Estimates, from a fitted model

Yes — the room-temperature ML-estimated unit-cell parameter a of SrFe4Ti12 (Im-3) is 11.42 Angstrom.